Estimates from a network trained on simulations (not simulated directly):

[ML-r2SCAN] YGeO3 (space group C2, monoclinic): largest longitudinal g = 68 mV m/N
[ML-r2SCAN] langasite-type Sr3Ga3TaSi2O14: largest longitudinal g = 38 mV m/N
[ML-PBEsol+U] LaRhSbO6 (space group P312, trigonal): largest longitudinal g = 20 mV m/N
[ML-r2SCAN] Al2Zn4SnS9 (space group P1, triclinic): largest longitudinal g = 43 mV m/N
[ML-r2SCAN and HSE06] CdBe3Te4 (space group P-43m, cubic): largest longitudinal g = 19 mV m/N
[ML-r2SCAN+rVV10 and r2SCAN] La3AgZnSe7 (space group P6_3, hexagonal): largest longitudinal g = 145 mV m/N
[ML-r2SCAN] Rb2Mg2Si2O7 (space group Pnn2, orthorhombic): largest longitudinal g = 27 mV m/N
[ML-r2SCAN+U and HSE06] Ra3FeSbO7 (space group I4mm): largest longitudinal g = 72 mV m/N
[ML-r2SCAN+rVV10 and HSE06] K6MnTe4 (space group P6_3mc, hexagonal): largest longitudinal g = 357 mV m/N
[ML-r2SCAN+rVV10 and HSE06] Pb4OBr6 (space group P6_3mc, hexagonal): largest longitudinal g = 47 mV m/N
[ML-r2SCAN] Cs2Mg3SnP4 (space group Cm, monoclinic): largest longitudinal g = 30 mV m/N
[ML-r2SCAN] RbSm3SiS7 (space group P63): largest longitudinal g = 102 mV m/N
[ML-r2SCAN+rVV10 and r2SCAN] ordered MgSiAs1.5P0.5 (space group C2, monoclinic): largest longitudinal g = 24 mV m/N
[ML-r2SCAN] WCrO6 (space group Amm2): largest longitudinal g = 48 mV m/N
[ML-r2SCAN+U] LaCoTeO6 (space group P312, trigonal): largest longitudinal g = 29 mV m/N
[ML-r2SCAN] GaNiIO6 (space group P312, trigonal): largest longitudinal g = 8 mV m/N
[ML-r2SCAN+U and HSE06] GaGeVO6 (space group P4_2nm, tetragonal): largest longitudinal g = 12 mV m/N
[ML-r2SCAN+rVV10 and r2SCAN] ordered Cs0.5K0.5Fe2Se1.5S1.5 (space group Pca2_1, orthorhombic): largest longitudinal g = 25 mV m/N
[ML-r2SCAN] Li2Ga2GeS6 (space group Cc, monoclinic): largest longitudinal g = 65 mV m/N
[ML-r2SCAN] LaScSiCO7 (space group P1): largest longitudinal g = 75 mV m/N
[ML-r2SCAN] Cd2TeSe (space group I-42d): largest longitudinal g = 38 mV m/N
[ML-r2SCAN+rVV10 and r2SCAN] SrBaMgSbP (space group Cmc21): largest longitudinal g = 95 mV m/N
[ML-r2SCAN+rVV10 and r2SCAN] Na4SeO3 (space group Pm): largest longitudinal g = 100 mV m/N
[ML-r2SCAN+U and HSE06] Sb3Mn7O14 (space group Cc, monoclinic): largest longitudinal g = 34 mV m/N